Machine-learning estimates, not calculations

Crystal	Theory	Remark	Ideal work of separation [J/m2]
KMgF₃(100)/Na₃OCl(100) interface	estimated r²SCAN+rVV10	-	1.04
IrGe(011)/Hf₂Ge(101) interface	estimated r²SCAN+rVV10	-	3.57
I4/m Nb5Te4(110) on P63/mmc SrIn2P2(0001)	estimated r²SCAN+rVV10	this method failed a lab check: work of separation	1.02
Pm-3m Ti3AlN(100) on P4/mmm BaNb7O9(001)	estimated r²SCAN+rVV10	-	2.99
Fm-3m La(111) on R-3c Cr2O3(0001)	estimated r²SCAN+rVV10	this method failed a lab check: work of separation	3.15
Co₂B(211)/VNi₃(001) interface	estimated r²SCAN+rVV10	-	5.5
Mg-terminated MgB₂(0001)/Ta(110) interface	estimated r²SCAN+rVV10	this method has passed no lab check, and failed one on pairs that react	3.07
NbC(100)/Y₄C₅(110) interface	estimated r²SCAN+rVV10	-	1.85
P63/mmc PtSb(10-11) on P-62m Pd2Ge(10-10)	estimated r²SCAN+rVV10	-	2.5
Nb₂AlC(0001)/AlP(100) interface	estimated r²SCAN+rVV10	this method failed a lab check: work of separation	3.24
Ti₂GaC(0001)/ZrPtGe(001) interface	estimated r²SCAN+rVV10	-	4.51
Si₂N₂O(110)/In(101) interface	estimated r²SCAN+rVV10	this method failed its lab check	1.11
CsO(011)/SrMoO₄(101) interface	estimated r²SCAN+rVV10	-	0.49
Pd₂Si(0001)/Zr₃AlN(001) interface	estimated r²SCAN+rVV10	-	3.62
Ti₅Te₄(110)/MnF₂(110) interface	estimated r²SCAN+rVV10	this method failed a lab check: work of separation	0.67
VIr₃(100)/monoclinic BiVO₄(010) interface	estimated r²SCAN+rVV10	this method failed a lab check: work of separation	2.5
Ni₂In₃(0001)/MoP(0001) interface	estimated r²SCAN+rVV10	-	3.26
NdNbO₄(010)/NaInSe₂(011̄2) interface	estimated r²SCAN+rVV10	-	0.49
PtAl(100)/Bi₂Se₃(0001) interface	estimated r²SCAN+rVV10	this method failed a lab check: work of separation	0.75
Cu₃Al(100)/B₆O(101̄1) interface	estimated r²SCAN+rVV10	this method failed a lab check: work of separation	3.09
AuSn₄(010)/MoC(101̄0) interface	estimated r²SCAN+rVV10	-	2.02
I4/mcm TlInTe2(110) on I-42d AgInS2(110)	estimated r²SCAN+rVV10	-	0.86
I41md NbAs(101) on P63mc BeO(11-20)	estimated r²SCAN+rVV10	this method failed a lab check: work of separation	0.54
V(110)/MoB(001) interface	estimated r²SCAN+rVV10	-	5.85
LaRh₂(111)/Nb₄O₅(100) interface	estimated r²SCAN+rVV10	-	2.79
Ta(100)/Hf(101̄0) interface	estimated r²SCAN+rVV10	-	4.26
I41/amd Mo2N(001) on P213 FeSi(110)	estimated r²SCAN+rVV10	this method failed a lab check: work of separation	3.66
MgTe(101̄0)/Sr₃GeO(010) interface	estimated r²SCAN+rVV10	-	1.17
C2/m MnPS3(001) on R-3m Al4C3(0001)	estimated r²SCAN+rVV10	-	0.49
SiTe₂(0001)/Sb(0001) interface	estimated r²SCAN+rVV10	-	0.29
CoAl(110)/KErTe₂(101̄4) interface	estimated r²SCAN+rVV10	this method failed a lab check: work of separation	1.12
Ti-terminated TiB₂(0001)/Pt₃Sn(111) interface	estimated r²SCAN+rVV10	this method has passed no lab check, and failed one on pairs that react	5.18